an ML model of the study of a defect (r2SCAN, against HSE06's band edges) predicts that sulfur-site bromine (Br_{S}) in ordered AgGaSe0.5S1.5 (space group #5) (remark: further charges may be stable) has a defect's formation energy in mid-gap, under the growth that favours it of 0.77 eV.